Rough figures, taken from calculations and perturbed at random.

Within the approximate HSE06 approximation, the metastable ε(2+/1+) − E<sub>v</sub> for a Mg<sub>Si</sub>-B<sub>C</sub> pair in 4H-SiC (remark: B_C–Mg_Si can rearrange into a lower defect) takes the value -0.2 eV.
Turning to a Ca<sub>Al</sub>-Be<sub>Al</sub> pair in AlN, the approximate HSE06 binding energy (Be<sub>Al</sub> (q = 0) + Ca<sub>Al</sub> (q = 0) → (Be<sub>Al</sub>-Ca<sub>Al</sub>) (q = 0), isolated defects minus complex) amounts to about 1.19 eV.
Next is the Sb<sub>2</sub>Te<sub>2</sub>Se/BiI<sub>3</sub> vdW heterojunction (remark: this method failed a lab check: barrier for holes), where approximate r2SCAN+rVV10 with HSE06 band edges puts the valence band step from the top layer to the bottom layer at about -1.72 eV.
Checked the approximate r2SCAN (VASP, unrelaxed) change in electron Schottky barrier height for the Se-doped a-Ti<sub>0.50</sub>Si<sub>0.50</sub>/Si contact (sample 20, dopant on Si site 1 in plane 1, with 4 Si neighbors) and got about -0.28 eV.
If you need the binding energy (E<sub>F</sub> at midgap, isolated defects minus complex) for a W<sub>In</sub>-Hf<sub>In</sub> pair in ZnGaInO<sub>4</sub> (P2/m, modeled as an ordered alloy) (remark: Hf_In–W_In(+4) may not be converged; W_In(+3) may not be converged), approximate HSE06 gives -0.5 eV.
The approximate r2SCAN with hybrid band edges value of the conduction-band offset ΔE<sub>c</sub> (insulator relative to the semiconductor) for a film of a-La<sub>0.6</sub>Mg<sub>0.4</sub>O<sub>1.3</sub> on GaN (remark: a learned potential made the glass; this method failed a lab check: barrier for electrons) is about 1.18 eV.
In this work, the work per unit area to separate the interface without relaxation for Co<sub>3</sub>W deposited on a-HfO<sub>2</sub> (remark: a learned potential made the glass) at the approximate r2SCAN level is 2.30 J/m².
The value we adopt for the approximate HSE06 binding energy (neutral pair from neutral constituents, isolated defects minus complex) of a Vac<sub>O</sub>-F<sub>O</sub> pair in cubic Sc<sub>2</sub>O<sub>3</sub> is about -0.6 eV.
Our approximate r2SCAN estimate of the binding energy between a solute atom and a vacancy (positive if favourable) for migration of the In<sub>Ir</sub>–Vac<sub>Ir</sub> pair in Ir is 0.30 eV.
Property: highest TS energy among impurity hops; system: Cu migration by the vacancy mechanism in BeO (P63mc, wurtzite, on Be's site, paired with a vacancy of Be, charge -2, unpaired electrons: 1); approximate r2SCAN value: 0.98 eV.
When B for Si in plane 3 (site 1, with 2 Ge and 2 Si as neighbours) at a contact of amorphous Ti0.50(Si,Ge)0.50 on Si0.5Ge0.5, sample 6 is treated with approximate r2SCAN (VASP, relaxed), the change in electron Schottky barrier height is about 0.44 eV.
Going by approximate r2SCAN, the intergranular segregation free energy for Y-doped Ru at 700 K should be about -1.04 eV.
In the case of the MoS<sub>2</sub>/HfSe<sub>2</sub> vdW heterojunction (remark: this method failed a lab check: barrier for holes), the valence band step from the top layer to the bottom layer from approximate r2SCAN+rVV10 with HSE06 band edges is 0.15 eV.
